Rough figures, taken from calculations and perturbed at random.

For the Schottky barrier to the valence band for the lanthanum tristannide (110)/cadmium germanium arsenide (110) interface (remark: this method failed a lab check: a barrier's change between two metals on one substrate), the approximate r²SCAN+rVV10 with HSE06 band edges value is about 0.15 eV.
We consider Ag on ZnS(001) (remark: this method failed a lab check: a barrier's change between two contacts on one III–V crystal; this method failed a lab check: a barrier's change between two nitrides or other such compounds on Si or Ge), for which the approximate r²SCAN with HSE06 band edges Schottky barrier to the valence band is about 1.36 eV.
Result for aluminum antimonide (001) contacted by indium (remark: this method failed a lab check: a barrier's change between two contacts on one III–V crystal; this method failed a lab check: a barrier's change between two nitrides or other such compounds on Si or Ge), approximate r²SCAN with HSE06 band edges level, Schottky barrier to the valence band: 0.16 eV.
System: monolayer molybdenum disulfide/Pt3Sn (111) (remark: this method failed a lab check: a barrier's change between two contacts, against spectra); functional: approximate r²SCAN+rVV10 with HSE06 band edges; Schottky barrier to the valence band: 0.97 eV.
If you need the ΔEv (semiconductor relative to the insulator) for amorphous Zr0.6Al0.4O1.8 on monolayer MoS2 (remark: a learned potential made the glass; this method failed its lab check), approximate r²SCAN with hybrid band edges gives 1.11 eV.
Within approximate r²SCAN with HSE06 band edges, the Schottky barrier to the valence band for O-terminated diamond (111) contacted by Ti3Ir (remark: this method failed its lab check) comes to about 1.96 eV.
For silicon (110) contacted by ScGa2 (remark: this method failed its lab check), the approximate r²SCAN with HSE06 band edges Schottky barrier to the valence band is about 0.8 eV.
If approximate r²SCAN+rVV10 with HSE06 band edges is used for monolayer palladium diselenide/rhodium (111) (remark: the sheet didn't stay whole; this method failed a lab check: a barrier's change between two contacts, against spectra), the resulting Schottky barrier to the valence band is about 1.3 eV.
Our approximate r²SCAN with HSE06 band edges estimate of the Schottky barrier to the valence band for InGaP2 (110) contacted by Ta3Au (remark: this method failed its lab check) is 1.0 eV.
At the approximate r²SCAN with HSE06 band edges level, the Schottky barrier to the valence band for zinc oxide (0001) contacted by ZrGa2 (remark: this method failed its lab check) is 3.80 eV.
We consider silicon (001) contacted by La3Se4 (remark: this method failed its lab check), for which the approximate r²SCAN with HSE06 band edges Schottky barrier to the valence band is about 1.2 eV.
